{"compound": "LaInSe₃", "space_group": "No. 11", "system": "Cr_{In} defect", "method": "ML-r2SCAN+rVV10 with HSE06 band edges", "remark": "further charges may be stable", "transition level below conduction band (0/-1) [eV]": 0.73}
{"compound": "CoMg₂AlSe₄", "space_group": "No. 121", "system": "v_{Se} defect", "method": "ML-DD-RSH-CAM", "remark": "further charges may be stable", "transition level below conduction band (0/-1) [eV]": 0.56}
{"compound": "NaSmSe2", "space_group": "R-3m", "system": "Mn on Sm's site", "method": "ML-HSE", "remark": "further charges may be stable; 4f levels left out", "transition level below conduction band (0/-1) [eV]": 1.71}
{"compound": "Mg₂CdSe₃", "space_group": "No. 9", "system": "N_{Se} defect", "method": "ML-r2SCAN+rVV10 with HSE06 band edges", "remark": "further charges may be stable", "transition level below conduction band (0/-1) [eV]": 2.30}
{"compound": "SnTa₂O₆", "space_group": "No. 15", "system": "W_{Ta} defect", "method": "ML-DD-RSH-CAM", "remark": "further charges may be stable", "transition level below conduction band (0/-1) [eV]": 0.95}
{"compound": "Hf3SiO8", "space_group": "I-42m", "system": "Mn on Hf's site", "method": "ML-r2SCAN with HSE06 band edges", "remark": "further charges may be stable", "transition level below conduction band (0/-1) [eV]": 4.41}
{"compound": "Cu₂ZnGeTe₃S", "space_group": "No. 8", "system": "Al_{Ge} defect", "method": "ML-HSE", "remark": "further charges may be stable", "transition level below conduction band (0/-1) [eV]": 0.44}
{"compound": "BaGaAlTe₄", "space_group": "No. 125", "system": "Ni_{Ba} defect", "method": "ML-r2SCAN+rVV10 with HSE06 band edges", "remark": "further charges may be stable", "transition level below conduction band (0/-1) [eV]": 0.71}
{"compound": "hafnium oxide", "space_group": "No. 14", "system": "C_{O} defect", "method": "ML-r2SCAN with HSE06 band edges", "remark": "further charges may be stable", "transition level below conduction band (0/-1) [eV]": 2.57}
{"compound": "YSm2N3", "space_group": "P3m1", "system": "Zr on Sm's site", "method": "ML-r2SCAN with HSE06 band edges", "remark": "further charges may be stable; 4f levels left out", "transition level below conduction band (0/-1) [eV]": 0.01}
{"compound": "La₄Al₂O₉", "space_group": "No. 14", "system": "Laᵢ defect", "method": "ML-r2SCAN with HSE06 band edges", "remark": "further charges may be stable", "transition level below conduction band (0/-1) [eV]": 0.34}
{"compound": "calcium ferrite", "space_group": "No. 14", "system": "Mn_{Fe} defect", "method": "ML-HSE", "remark": "further charges may be stable", "transition level below conduction band (0/-1) [eV]": 1.55}
{"compound": "ordered AlSb₀.₂₅As₀.₇₅", "space_group": "No. 215", "system": "Sn_{As} defect", "method": "ML-r2SCAN+rVV10 with HSE06 band edges", "remark": "further charges may be stable", "transition level below conduction band (0/-1) [eV]": 0.81}
{"compound": "Ca₃Mg₂Cd₃Te₈", "space_group": "No. 115", "system": "Te_{Mg} defect", "method": "ML-HSE", "remark": "further charges may be stable", "transition level below conduction band (0/-1) [eV]": 0.87}
{"compound": "AgCuCdSiS₄", "space_group": "No. 82", "system": "Al_{Cd} defect", "method": "ML-HSE", "remark": "further charges may be stable", "transition level below conduction band (0/-1) [eV]": 0.01}
{"compound": "Na₄YV₂InAs₂O₁₅", "space_group": "No. 81", "system": "C_{O} defect", "method": "ML-r2SCAN with HSE06 band edges", "remark": "further charges may be stable", "transition level below conduction band (0/-1) [eV]": 1.49}
{"compound": "BiYS₃", "space_group": "No. 8", "system": "C_{Bi} defect", "method": "ML-r2SCAN+rVV10 with HSE06 band edges", "remark": "further charges may be stable", "transition level below conduction band (0/-1) [eV]": 1.24}
{"compound": "Sr₄Mg₆Zn₅Te₁₅", "space_group": "No. 29", "system": "Zn_{Te} defect", "method": "ML-HSE", "remark": "further charges may be stable", "transition level below conduction band (0/-1) [eV]": 0.59}
{"compound": "Cu₂W₃O₈", "space_group": "No. 166", "system": "v_{W} defect", "method": "ML-r2SCAN with HSE06 band edges", "remark": "further charges may be stable", "transition level below conduction band (0/-1) [eV]": 1.63}
{"compound": "ZnGaCN₃", "space_group": "No. 9", "system": "Gaᵢ defect", "method": "ML-HSE", "remark": "further charges may be stable", "transition level below conduction band (0/-1) [eV]": 0.82}
{"compound": "In₁₅As₁₂P₆Pt", "space_group": "No. 20", "system": "C_{P} defect", "method": "ML-r2SCAN with HSE06 band edges", "remark": "further charges may be stable", "transition level below conduction band (0/-1) [eV]": 0.54}
{"compound": "Zn16S15", "space_group": "I-43m", "system": "Br on S's site", "method": "ML-HSE", "remark": "further charges may be stable", "transition level below conduction band (0/-1) [eV]": 0.01}
{"compound": "ordered Hf₀.₇₅Zr₀.₂₅O₂", "space_group": "No. 121", "system": "Nb_{Zr} defect", "method": "ML-HSE", "remark": "further charges may be stable", "transition level below conduction band (0/-1) [eV]": 1.75}
{"compound": "indium(III) telluride", "space_group": "No. 9", "system": "C_{In} defect", "method": "ML-HSE", "remark": "further charges may be stable", "transition level below conduction band (0/-1) [eV]": 0.49}